Compound & Method & Remark & Density [g/cm3] \\
\hline
amorphous As50Ge23Te27 & ML-r²SCAN+rVV10 & a learned potential made the glass & 5.14 \\
a-ZrGeAsSe (atomic ratio Zr:Ge:As:Se = 33:9:38:20) & ML-r²SCAN+rVV10 & a learned potential made the glass & 5.67 \\
a-HfSbSe (atomic ratio Hf:Sb:Se = 21:25:54) & ML-r²SCAN+rVV10 & a learned potential made the glass & 6.79 \\
a-Ti15.5Zr9.4Hf6.7Bi2O66.3 & ML-r²SCAN+rVV10 & a learned potential made the glass & 5.92 \\
CoAlB metallic glass (atomic ratio Co:Al:B = 46:29:25) & ML-r2SCAN & a learned potential made the glass & 6.14 \\
a-GeSiTeSe (atomic ratio Ge:Si:Te:Se = 23:14:24:39) & ML-r²SCAN+rVV10 & a learned potential made the glass & 4.34 \\
amorphous Hf41Al33Y16Ti10 oxide & ML-r²SCAN+rVV10 & a learned potential made the glass & 6.52 \\
a-Al36Y4O60 & ML-r²SCAN+rVV10 & a learned potential made the glass & 3.41 \\
a-Bi–Si–Zr–Al–O–N (13.6 at.% Bi, 12.8 at.% Si, 7.7 at.% Zr, 4.6 at.% Al, 47.2 at.% O and 14.1 at.% N) & ML-r²SCAN+rVV10 & a learned potential made the glass & 5.58 \\
amorphous Si78Al12B10 oxynitride with 17% N & ML-r²SCAN+rVV10 & a learned potential made the glass & 2.37 \\
a-GaGeTe (atomic ratio Ga:Ge:Te = 23:23:54) & ML-r²SCAN+rVV10 & a learned potential made the glass & 5.38 \\
a-Si26.9P3Ti3O67.2 & ML-r²SCAN+rVV10 & a learned potential made the glass & 2.30 \\